Learned estimates of DFT results for materials that may not exist (not simulated directly):

We ran ML-r2SCAN+rVV10 on RbNa2CdI5 (I4/mcm) and found that its predicted band gap is 2.77 eV.